## Nb3NiSe8 bilayer
ML-r2SCAN+rVV10 results
remark: this method failed a lab check
work of separation: 0.352 J/m²

## SnSb2Te4 bilayer
ML-r2SCAN+rVV10 results
remark: this method failed a lab check
work of separation: 0.326 J/m²